Estimates, from a fitted model

ML-estimated band gap energy [electronvolts]
TiMnFe2O6: 1.4
HoKO<sub>18</sub>Ta<sub>4</sub>W<sub>2</sub>: 3.7
Zn<sub>0.97</sub>Hg<sub>0.03</sub>Te: 2.0
Sb<sub>2</sub>Pb<sub>0.9</sub>Mn<sub>0.1</sub>O<sub>6</sub>: 3.1
CuNb<sub>0.1</sub>O<sub>3</sub>Ta<sub>0.9</sub>: 2.1
Ba<sub>7</sub>(ZrS<sub>3</sub>)<sub>5</sub>: 1.1
MnIBr: 4.4
SCl4: 3.3
Ba<sub>2</sub>AgGe<sub>3</sub>: 0.33
Na<sub>2</sub>SrN<sub>4</sub>O<sub>12</sub>: 4.4
ErNi0.92Mn0.08O3 (P2_1/c): 0.73
In<sub>0.08</sub>Si<sub>2.92</sub>IrAs<sub>3</sub>: 1.2
KSbAs<sub>2</sub>S<sub>6</sub> (No. 4): 2.1
BaCdSe<sub>0.6</sub>S<sub>1.4</sub>: 2.6
Rb<sub>2</sub>W<sub>0.03</sub>Mo<sub>2.97</sub>Se<sub>3</sub>O<sub>16</sub>: 3.1
Sn<sub>0.99</sub>In<sub>0.01</sub>Te: 0.23